Rough figures, taken from calculations and perturbed at random.

The segregation energy (from the interior of Si0.5Ge0.5) that approximate HSE06 assigns to Te in place of Ge or Si at the interface of Si0.5Ge0.5 on Ge(001) (1.55×10¹⁴ per cm²) (remark: the alloy is an ordered stand-in) is about 0.0 eV.
This section concerns interfacial Cu_i in GaAs/Ge(001) (1.55×10¹⁴ cm⁻²) (remark: another sort of site lies lower), whose segregation energy (from the interior of Ge) in approximate HSE06 is -0.02 eV.
For interstitial copper at the interface of silicon grown on (001)-oriented Si₀.₇₅Ge₀.₂₅ (0.83×10¹⁴ cm⁻²) (remark: the alloy is an ordered stand-in), the segregation energy (from the interior of Si0.75Ge0.25) at the approximate r2SCAN level of theory is about -0.08 eV.
Evaluating the segregation energy (from the interior of Si) for Na as an interstitial at the interface of Ge on Si(111) (1.95×10¹⁴ per cm²) with approximate r2SCAN gives about -0.2 eV.
Question: For substitutional Te on Ge or Si sites at the Si₀.₅Ge₀.₅/Si(111) interface (1.95×10¹⁴ cm⁻²) (remark: the alloy is an ordered stand-in), what is the segregation energy (from the interior of Si) in approximate r2SCAN? Answer: about 0.0 eV.
According to approximate r2SCAN, the segregation energy (from the interior of Si) for Zn in place of Ge or Si at the interface of Si0.75Ge0.25 on Si(110) (0.6×10¹⁴ per cm²) (remark: the alloy is an ordered stand-in) equals -0.19 eV.
The segregation energy (from the interior of Al0.5Ga0.5As) obtained with approximate r2SCAN for Be substituting for Al or Ga at the Al₀.₅Ga₀.₅As/GaAs(001) interface (1.56×10¹⁴ cm⁻²) is about -0.2 eV.
In this work, the segregation energy (from the interior of GaAs) for Al substituting for Ga or In at the In₀.₅Ga₀.₅P/GaAs(001) interface (0.78×10¹⁴ cm⁻²) at the approximate r2SCAN level is -0.08 eV.
Next is carbon occupying the nitrogen site at the boundary between the Al₀.₂₅Ga₀.₇₅N layer and the underlying GaN(0001) (2.85×10¹⁴ cm⁻²), where approximate r2SCAN puts the segregation energy (from the interior of Al0.25Ga0.75N) at -0.36 eV.
